Rough figures, taken from calculations and perturbed at random

compound; space group; system; functional; remark; result
Si; Fd-3m; vanadium migration by the interstitial mechanism, diamond-cubic, charge 0, unpaired electrons: 1; approximate DFT (r2SCAN); "If the spin changes on the way, to 5 unpaired electrons, the barrier in r2SCAN could be as low as 1.18 eV; In HSE06 the form with 5 unpaired electrons is 0.09 eV lower, and its own barrier is 1.00 eV; If the spin changes on the way, to 3 unpaired electrons, the barrier in r2SCAN could be as low as 1.38 eV; If the spin changes on the way, to 3 unpaired electrons, the barrier in HSE06 could be as low as 1.12 eV"; migration barrier (in all three dimensions) 1.28 eV
beta-Ga2O3; -; Be replacing Ga paired with C replacing O; approximate hybrid DFT (HSE06); -; transition level above valence band (+3/+1) 3.03 eV